According to ML-DFT-r2SCAN, the neutral Sr vacancy in SrIn2As2 (P6_3/mmc) (in the strontium-rich limit) has an energy of formation of 3.2 eV.
At the ML-r2SCAN+U and HSE06 level, Cs5KTi2O7 (P2_1) shows a static dielectric constant κ of 10.